formula, space group, functional, bulk-to-shear modulus ratio
SrZr3N4, Pm-3m, ML-r2SCAN+rVV10, 1.4
Ba20As2Pd5, I-4m2, ML-r2SCAN+rVV10, 2.0
La4GeBiSe2, P2/m, ML-r2SCAN+rVV10, 1.7
Ru2NbPd, P4/mmm, ML-DFT (r2SCAN), 1.9
BaNbSi4Pd12, I4/mmm, ML-DFT (r2SCAN), 3.0
ZrPtAl3, P2/m, ML-DFT (r2SCAN), 2.0
Fe4W3Mo, Pmmm, ML-DFT (r2SCAN), 2.4
SrWF5, C2/c, ML-r2SCAN+U, 3.5